Predictions of a model fitted to DFT for real and hypothetical materials

Task: estimate the ML-RPBE result for the (221) surface of Cr5Cu3 in Cmmm.
Answer: adsorption energy of atomic hydrogen at the GGA-RPBE level -0.69 eV

Q: What does ML-RPBE give for the Pd2Ir6Ga10Al9Y9(001) surface in Pmmn, #59?
A: The adsorption energy of atomic hydrogen at the GGA-RPBE level is -0.43 eV.

Task: estimate the ML-RPBE result for the (01-12) surface of Bi3SbTe6 in R3m.
Answer: adsorption energy of atomic hydrogen at the GGA-RPBE level 0.63 eV

Q: What does ML-r2SCAN meta-GGA give for the ordered Hf0.5Zr0.5B(102) surface in P4/mmm, #123?
A: The r²SCAN ΔE_ads(H) is -1.28 eV.

Q: What does ML-r2SCAN meta-GGA give for the Co7N3(010) surface in Amm2, #38?
A: The r²SCAN adsorption energy of NH3 is -1.08 eV.

Task: estimate the ML-r2SCAN meta-GGA result for the GaAg(101) surface in P4/mmm, #123.
Answer: r²SCAN adsorption energy of H2O -0.23 eV

Q: What does an ML model of the study of adsorption in HSE06 (starting from r2SCAN's structures) give for the Ni3Co5La19Ge9(11-20) surface in P-62m, #189?
A: The E_ads(H) from HSE06 is -1.01 eV.

Task: estimate the ML-r2SCAN meta-GGA result for the Pt2NbTa2(211) surface in P4/mbm, #127.
Answer: r²SCAN adsorption energy of OH -2.21 eV

Q: What does ML-BEEF-vdW, on RPBE's structures give for the Ti2OTh(10-14) surface in R-3m, #166?
A: The energy of adsorption Ead of oxygen at the BEEF-vdW level is -3.14 eV.

Task: estimate the ML-RPBE result for the Zr32Sb31(100) surface in Pm-3m, #221.
Answer: RPBE adsorption energy of OH -1.46 eV

Task: estimate the ML model of the study of adsorption in HSE06+D4 (starting from r2SCAN's structures) result for the RhPd3Cu9Al5Zr(22-1) surface in C2/m, #12.
Answer: E_ads(S) from HSE06+D4 -2.41 eV

Q: What does an ML model of the study of adsorption in HSE06 (starting from r2SCAN's structures) give for the GaScMgY2O8(01-12) surface in P3m1, #156?
A: The energy of adsorption of NH3 from the Heyd–Scuseria–Ernzerhof (HSE06) functional is -1.62 eV.